Estimates, from a fitted model

Columns: ML-estimated hardness [HV]; ML-estimated bulk modulus [GPa]; ML-estimated volume per atom [Å³ per atom]
CrCuNiSn, 310, 130, 14.06
intermetallic HfNbSc0.06Ta0.94, 380, 140, 19.76
hafnium indium nitride (Hf4InN3), 420, 210, 14.03
intermetallic Al2CeSn, 330, 74, 23.0
molybdenum tantalum selenide (Mo0.315Ta0.7Se2), 310, 50, 21.4
intermetallic Pd3Nb7, 400, 200, 16.88
LiNiSn4, 300, 66, 20.4
intermetallic K2CuPt2, 230, 44, 24.7
titanium hafnium carbide (Ti0.4Hf0.6C) (Fm-3m), 2900, 240, 11.90
titanium vanadium carbide (Ti0.86V0.14C), 3200, 250, 10.24
lutetium iron tin silicide (Lu0.9Fe6Sn3.6Si2.4), 795, 140, 15.15
Te0.7Se0.3, 90, 19, 31.0
AsPd, 340, 120, 16.76
barium indium selenide (BaIn4Se7), 230, 33, 28.7
molybdenum titanium zinc carbide (Mo2TiZnC2), 663, 210, 12.10
potassium aluminum germanide (K5AlGe2), 110, 16, 36.2
intermetallic Pr0.3Er0.7Al8Fe4, 800, 120, 14.98
neodymium gadolinium copper oxide (NdGdCuO3), 693, 120, 14.45
intermetallic Nb0.97Rh0.03, 150, 180, 17.89
strontium manganese fluoride (SrMn2F6), 220, 69, 14.61
PrB12, 3400, 210, 8.36
TaGa0.2Ge0.8, 800, 190, 16.35
hafnium tantalum boride (Hf0.4Ta0.6B) (Pnma), 2400, 260, 11.74
Gd5Ru5Al12Fe4Si6, 747, 120, 16.38
CeSiIr3, 800, 180, 16.68
Sb12Se (R-3m), 100, 40, 30.0
Ta0.06V0.94C, 3200, 290, 9.41
tantalum zirconium carbide (Ta0.67Zr0.33C), 2400, 300, 11.48